Estimates, from a fitted model

For each compound: ML-estimated lattice parameter c [Å]; ML-estimated Hill shear modulus [GPa]
R-3 Nb3S3Br = 7.9 42.0
R-3m Fe0.01In1.94Ga0.06TeSe2 = 15.9 12.4
I4/mmm Ca0.61Na0.39Fe2As2 = 13.7 32.4
I4/mmm YbGa8Ag4 = 8.4 31.6
I-42m Co2ZnI4 = 10.9 9.5
P6/mmm LuSn6Zr6 = 8.6 65
P63 Tb6Mg(GeSe7)2 = 6.0 27.6
P6_3/mmc Ti3Si0.7Ge0.3C2 = 19.0 137
R-3 MnCoF6 = 13.3 32.4
R-3 Na3Ca0.86Sr0.14MnN3 = 10.9 33.9
P4_2/mnm ZrCuS3 = 11.7 24.7
P6_3/mmc Gd0.9La1.1Ni7 = 17.1 51
I4/mmm YbSi2Ni2 = 9.6 58
P4/mmm CeGaAl4Si2 = 11.8 42.4
R32 BaB2As2O7 = 14.3 27.1
R-3c KBSe2 = 9.3 6.5